According to ML-DFT-r2SCAN, calcium molybdenum nitride (Ca<sub>3</sub>MoN<sub>4</sub>) (Pmn2<sub>1</sub>, orthorhombic) has an optical dielectric constant of 4.93.
According to ML-DFT-r2SCAN, In2Zr3S7 (P21/m) has a r2SCAN electronic dielectric constant of 9.0.
At the ML-DFT-HSE06 level, Y4Sc2C3S3 (C2/c) shows an optical dielectric constant of 10.6.
At the ML-r2SCANh level, copper barium tungsten oxide (Cu<sub>2</sub>BaWO<sub>6</sub>) (Pmmn, orthorhombic) shows an optical dielectric constant of 4.55.
According to ML-DFT-r2SCAN, TmAgS2 (C222) has a r2SCAN electronic dielectric constant of 6.89.
At the ML-HSE06, on the structure from r2SCAN level, strontium magnesium nitride (SrMg<sub>2</sub>N<sub>2</sub>) (P-3m1, trigonal) shows an ε<sub>∞</sub> (HSE06) of 5.08.
At the ML-DFT-r2SCAN level, cesium aluminum fluoride (CsAl<sub>3</sub>F<sub>10</sub>) (Fm-3m, cubic) shows a r2SCAN electronic dielectric constant of 1.95.
According to ML-DFT-r2SCAN, Tl2Zn3B4Se6S6 (P-1) has an optical dielectric constant of 6.17.
According to ML-DFT-r2SCAN, sodium tantalum chloride (Na<sub>6</sub>Ta<sub>3</sub>Cl<sub>13</sub>) (P3<sub>2</sub>12, trigonal) has a r2SCAN electronic dielectric constant of 3.26.
According to ML-DFT-r2SCAN, manganous carbonate (Pnma, orthorhombic) has a r2SCAN electronic dielectric constant of 3.18.
At the ML-HSE06, on the structure from r2SCAN+rVV10 level, Ag<sub>2</sub>Al<sub>3</sub>P<sub>2</sub>S<sub>13</sub>Tl<sub>3</sub> (P-1, triclinic) shows an ε<sub>∞</sub> (HSE06) of 5.25.
At the ML-DFT-HSE06 level, As<sub>2</sub>S<sub>2</sub>Sr<sub>5</sub> (P2<sub>1</sub>/c, monoclinic) shows an optical dielectric constant of 5.88.
According to ML-DFT-HSE06, Ba3Ga2N4 (Pnna) has an optical dielectric constant of 5.93.
According to ML-DFT-HSE06, KO<sub>8</sub>P<sub>2</sub>Ta (C2/m, monoclinic) has an optical dielectric constant of 2.65.
According to ML-DFT-HSE06, beryllium zinc oxide (BeZnO<sub>2</sub>) (I-42d, tetragonal) has an optical dielectric constant of 3.39.
At the ML-DFT-HSE06 level, C<sub>6</sub>H<sub>8</sub>O<sub>4</sub>Zn (P2<sub>1</sub>/m, monoclinic) shows an optical dielectric constant of 2.50.
At the ML-r2SCANh level, ClO<sub>3</sub>RbU (P2<sub>1</sub>/m, monoclinic) shows an optical dielectric constant of 3.08.
According to ML-DFT-r2SCAN, Ag<sub>5</sub>O<sub>11</sub>Pa<sub>2</sub>Pb<sub>2</sub>Tl (Pm, monoclinic) has a r2SCAN electronic dielectric constant of 5.91.
According to ML-DFT-r2SCAN, BaHfN2 (R-3m) has an optical dielectric constant of 9.6.
According to ML-DFT-HSE06, disodium sulfate (P2<sub>1</sub>/c, monoclinic) has an optical dielectric constant of 2.19.
According to ML-DFT-HSE06, La3AsO4Se2F2 (Pnma) has an optical dielectric constant of 4.33.
At the ML-DFT-r2SCAN level, strontium calcium phosphide (SrCa<sub>2</sub>P<sub>2</sub>) (Pnma, orthorhombic) shows a r2SCAN electronic dielectric constant of 6.55.
According to ML-DFT-HSE06, AgMg<sub>3</sub>O<sub>6</sub>P (P3, trigonal) has an optical dielectric constant of 2.99.
According to ML-HSE06, on the structure from r2SCAN+U, Fe2WO6 (P42/mnm) has an optical dielectric constant of 6.03.
According to ML-DFT-r2SCAN, GaHO<sub>14</sub>Sr<sub>2</sub>V<sub>4</sub> (P-1, triclinic) has a r2SCAN electronic dielectric constant of 3.74.
According to ML-DFT-r2SCAN, ZnSiTa2O8 (C2/c) has an optical dielectric constant of 4.49.
At the ML-DFT-HSE06 level, BBaO<sub>5</sub>V (P3<sub>1</sub>21, trigonal) shows an optical dielectric constant of 3.20.
At the ML-DFT-r2SCAN level, potassium sodium aluminum arsenide (KNa<sub>5</sub>AlAs<sub>3</sub>) (P2<sub>1</sub>/c, monoclinic) shows an optical dielectric constant of 6.37.
According to ML-DFT-r2SCAN, nickel indium gallium sulfide (Ni<sub>3</sub>InGaS<sub>6</sub>) (R3m, rhombohedral) has an optical dielectric constant of 9.4.
According to ML-DFT-r2SCAN, Gd2W2O9 (Pbcn) has a r2SCAN electronic dielectric constant of 4.59.
According to ML-DFT-HSE06, monocalcium gallate (Imma, orthorhombic) has an optical dielectric constant of 3.59.
According to ML-DFT-HSE06, beryllium monosulfide (P4<sub>2</sub>/mnm, tetragonal) has an optical dielectric constant of 4.65.